Calculated results with some random noise added

Interstitial H with a single La atom replacing Zr as its nearest neighbour in monoclinic ZrO2 was studied in approximate HSE06, where its binding energy (positive if they attract) (Fermi level at mid-gap) equals 0.17 eV.
C occupying one O site paired with the Be-on-Ga substitution at nearest-neighbour distance in β-Ga2O3 was studied in approximate HSE06 (remark: Be_Ga–C_O(+5) has rearranged away from the named sites; Be_Ga–C_O(+5) may not be converged), where its energy gain upon Be_Ga(+1) + C_O(+4) → Be_Ga–C_O(+5) equals 4.55 eV.
The N_O-Ta_Hf pair in monoclinic HfO2 in P21/c was studied in approximate HSE06, where its binding energy (positive if they attract) (N_O(-1) + Ta_Hf(-1) → N_O–Ta_Hf(-2)) equals -0.16 eV.
Gallium at a silicon site paired with a Na_i interstitial in diamond cubic Si in Fd-3m was studied in approximate HSE06, where its binding energy (positive if they attract) (between neutral defects) equals 1.67 eV.
A Zn atom occupying a Ga site beside a Te_Sb substitution in zinc-blende GaSb was studied in approximate HSE06, where its binding energy (positive if they attract) (Fermi level at the valence band's top) equals 0.21 eV.
A complex of S at a C site and a N_i interstitial in 4H-SiC in P63mc was studied in approximate HSE06 (remark: N_i can rearrange into a lower defect), where its binding energy (positive if they attract) (S_C(0) + N_i(-1) → S_C–N_i(-1)) equals 0.72 eV.
C at a N site paired with substitutional Mg on the Si sublattice in beta-Si3N4 was studied in approximate HSE06 (remark: C_N–Mg_Si can rearrange into a lower defect), where its binding energy with pair and constituents neutral equals 1.55 eV.
One F atom in place of a host O atom paired with P substituting for Si at nearest-neighbour distance in Si2N2O in Cmc21 was studied in approximate HSE06 (remark: some electrons of F_O–P_Si(-4) may be the host's own; F_O–P_Si(-4) may not be converged; some electrons of P_Si(-3) may be the host's own), where its binding energy (positive if they attract) (F_O(-1) + P_Si(-3) → F_O–P_Si(-4)) equals 0.56 eV.
Within approximate HSE06, F at a site normally held by O next to the F-on-O substitution in periclase (MgO) is found to have a binding energy for all-neutral constituents of 0.97 eV.
A nearest-neighbor pair of Zn at a Ga site and substitutional B on the Ga sublattice in zinc-blende GaAs was studied in approximate HSE06, where its binding energy (positive if they attract) (Fermi level at the valence band's top) equals -0.04 eV.
Within approximate HSE06, the C_As-Si_B pair in zinc-blende BAs is found to have a binding energy (positive if they attract) (Fermi level at the conduction band's bottom) of 1.55 eV.
Al at a Zn site paired with Si at a Ga site in crystalline InGaZnO4, with Ga and Zn ordered in rows was studied in approximate HSE06, where its binding energy of the +2 complex equals -0.07 eV.
Within approximate HSE06, In on Ge's site next to In on Ge's site in diamond-cubic Ge is found to have a fixed-charge binding energy (q = -1) of -0.08 eV.
Within approximate HSE06, the Zn_Sn-Zn_Sn pair in rutile SnO2 in P42/mnm (remark: the host may rearrange around Zn_Sn–Zn_Sn(0)) is found to have a fixed-charge binding energy for Zn_Sn(0) + Zn_Sn(0) → Zn_Sn–Zn_Sn(0) of 1.75 eV.
Within approximate HSE06, C substituting for O beside a C atom occupying an O site in alpha-quartz SiO2 in P3221 is found to have a E_B (neutral) of 4.49 eV.
Within approximate HSE06, a vacancy of O next to a vacancy of Ti in tetragonal SrTiO3 in I4/mcm (remark: sensitive to the host's soft mode; the perfect host can distort, which the reference lacks; the host may rearrange around v_O–v_Ti(+1); the host may rearrange around v_Ti(-1); v_Ti can rearrange into a lower defect) is found to have a binding energy associated with v_O(+2) + v_Ti(-1) → v_O–v_Ti(+1) of 1.06 eV.
A complex of a Be atom occupying a C site and Ge in place of one C atom in cubic diamond (C) was studied in approximate HSE06, where its binding energy of the pair in charge state -2 equals -1.51 eV.
A missing Te atom beside a Na_Cd substitution in zinc-blende CdTe was studied in approximate HSE06, where its binding energy for all-neutral constituents equals 2.12 eV.
The V_B-H_i complex in cubic BN was studied in approximate HSE06, where its binding energy, neutral complex from neutral partners equals 7.11 eV.
Within approximate HSE06, aluminum in place of one indium atom paired with magnesium at an indium site in bixbyite In2O3 is found to have a charge-conserving binding energy for Al_In(0) + Mg_In(0) → Al_In–Mg_In(0) of 0.12 eV.
The N_O-N_O pair in α-Al2O3 was studied in approximate HSE06, where its energy lowering upon pairing, N_O(0) + N_O(0) → N_O–N_O(0) equals 0.95 eV.
Within approximate HSE06, a vacancy on the Ga site beside S on the As site in In0.5Ga0.5As, with In and Ga in alternate (001) planes (the real alloy is mostly random) (remark: S_As–v_Ga(0) may not be converged; v_Ga can rearrange into a lower defect) is found to have a neutral binding energy of 1.53 eV.
A nearest-neighbor pair of Si replacing an Al atom and a Si_Al substitution in zinc-blende AlAs in F-43m was studied in approximate HSE06, where its binding energy in the neutral charge state equals 0.38 eV.
Within approximate HSE06, a complex of substitutional P on the Ge site and Y on the Ge sublattice at nearest-neighbour separation in alpha-quartz GeO2 (remark: Y_Ge can rearrange into a lower defect) is found to have a binding energy at E_F = mid-gap of 1.26 eV.